Calculated results with some random noise added

At the approximate HSE06 level, one O atom in an interstitial position and a single O interstitial on neighbouring sites in monoclinic HfO2 (remark: O_i–O_i(-4) may not be converged) shows a transition level above valence band (-2/-4) of 2.92 eV.